The following values are all machine-learning estimates of the named functional's results, rather than calculations or measurements. Some random noise has been added.

The ML-r2SCAN+rVV10 number for the relaxed film-substrate work of separation of the RuAl(110)/B-ended ZrB<sub>2</sub>(0001) (aluminium diboride type) interface with C at 3.1 atoms per nm² (remark: this method has passed no lab check, and failed one on pairs that react) is 4.00 J m-2.
Within the ML-DFT-HSE06 approximation, the binding energy (positive if they attract) (between neutral defects) for a defect pair of phosphorus-site selenium and indium-site platinum in In1 P1 takes the value about 0.25 eV.
As for the 1NN complex of an extra Mo atom on the monolayer with the Br-on-Se substitution in monolayer MoSe<sub>2</sub>, the pair binding energy (energy of the isolated neutral defects minus that of the neutral pair) with ML-DFT-HSE06 comes out at about 2.46 eV.
Based on ML-DFT-HSE06, the binding energy E<sub>b</sub> (neutral defects, positive if bound) for the Mn-C pair (Mn<sub>In</sub>–C<sub>i</sub>) in bixbyite In<sub>2</sub>O<sub>3</sub> (Ia-3) is estimated at 1.73 eV.
The binding energy of the complex (neutral pair from neutral constituents, > 0 is attractive) that ML-DFT-HSE06 assigns to a F–Zr defect pair (F_i–Zr_Zn) in indium gallium zinc oxide (P2/m, #10, ordered alloy phase) is 3.70 eV.
ML-DFT-HSE06 | a vacancy decorated with two As on adjacent substitutional sites in germanium after capturing the Pt_i defect (remark: all defects neutral) | binding energy of the added interstitial | 3.34 eV
Within the ML-DFT-HSE06 approximation, the binding energy (positive if they attract) (between neutral defects) for the W–Ca complex (W_Hf–Ca_Hf) in HZO (Pc, alloy in an ordered configuration) takes the value 2.0 eV.
The E_b (positive if bound) for neutral defects for Ca on Ge's site next to interstitial Ru in zinc-blende SiGe (F-43m, an ordered alloy), according to ML-DFT-HSE06, is 2.6 eV.
With the ML-DFT-HSE06 functional, the binding energy Eb (neutral pair from neutral constituents, isolated defects minus complex) for the (Sb_Si + C_Si) complex in zinc-blende Si0.5Ge0.5 (an ordered alloy) works out to 0.40 eV.
With exchange and correlation described by ML-DFT-HSE06, the Eb for neutral pair from neutral constituents (isolated defects minus complex) for the (Hf_i + W_i) complex in zinc blende SiGe (ordered alloy structure) is 0.92 eV.
In the ML-DFT-HSE06 description of substitutional Sb on the Si site complexed with O at an interstitial site in zinc-blende Si$_{0.5}$Ge$_{0.5}$ (ordered arrangement of the alloy atoms), the binding energy (positive if they attract) (between neutral defects) is 0.9 eV.
